Predictions of a model fitted to DFT for materials that may not exist (not simulated directly)

ML-r2SCAN meta-GGA predicts that triclinic Y5Zn2GaSe4 [P1] has a shear modulus of 42.0 GPa.

ML-r2SCAN+rVV10 with HSE06 band edges predicts that a fcc Al(110)/tetragonal LuPO4(100) stack (remark: this method failed a lab check) has an electron barrier of 2.84 eV.

ML-r2SCAN meta-GGA gives orthorhombic AgTi15N8 [Imm2] a bulk modulus of 191 GPa.

ML-r2SCAN meta-GGA gives TiNi2Ga in contact with 3C-SiC(001) an interface energy of 1.47 J/m².